compound; symmetry; case; theory; remark; result
lead telluride (100)/Ga2AsP(112) [zincblende (110)] heterojunction; -; -; ML-r²SCAN+rVV10 with HSE06 band edges; -; ΔE_v (film relative to the substrate) 0.05 eV
triclinic Zr12Al4InW9 intermetallic; #2; -; ML-DFT-r2SCAN; -; predicted energy band gap 0.00 eV
tetragonal Ca6GeS8; #111; -; ML-evGW0; -; predicted energy band gap 3.35 eV
rhombohedral La2CaPtO6 (lanthanum calcium platinum oxide); #148; -; ML-DFT-r2SCAN; without LO-TO splitting; highest Γ-point phonon frequency 661 cm⁻¹
monoclinic Ac2CoIrO6 (actinium cobalt iridium oxide); #14; neutral vacant oxygen site, O-rich; ML-DFT-r2SCAN; -; formation enthalpy 3.87 eV
tetragonal Ba2AgMoO6 (barium silver molybdenum oxide); #82; -; ML-DFT-r2SCAN; -; electron band mass 1.70 m_e
cubic Mn; #217; dilute solid solution of rhodium; ML-DFT-r2SCAN; -; enthalpy of solution from the pure element -1.08 eV
erbium arsenide (100) deposited on zirconium disilicide (010); -; -; ML-r²SCAN+rVV10; this method failed a lab check; work of separation per unit area 1.92 J m-2
amorphous Hf0.9Zr0.1O2 on GaN; -; -; ML-r²SCAN with hybrid band edges; "a learned potential made the glass; this method failed a lab check"; conduction band offset (barrier for electrons) 1.81 eV
barium hydride bromide (001)/BST50(100) [perovskite (110)] heterojunction; -; -; ML-r²SCAN+rVV10 with HSE06 band edges; -; ΔE_v (film relative to the substrate) 1.07 eV
zinc oxide (000-1) with a ZrPt3 overlayer; -; -; ML-r²SCAN with HSE06 band edges; this method failed a lab check; n-type barrier height 0.50 eV
cubic Ba3SbO; #221; oxygen hopping between interstitial positions, path: the easiest; ML-r²SCAN+rVV10 on a learned potential's paths; -; E_m 0.60 eV
hexagonal ScO (scandium oxide); #176; oxygen diffusion via vacancies, path: the easiest; ML-r²SCAN on a learned potential's paths; -; E_m 2.09 eV
1L-h-BN contacted by cobalt disilicide (111); -; -; ML-r²SCAN+rVV10 with HSE06 band edges; this method failed a lab check; n-type barrier height 3.82 eV
interface between largely disordered calcium and a-Al2O3; -; -; ML-DFT-r2SCAN; a learned potential made the glass; unrelaxed work of separation 3.22 J m-2
AlGaSb2(110) with a Hf2Ni overlayer; -; -; ML-DFT-r2SCAN; -; areal energy density of the interface 0.31 J m-2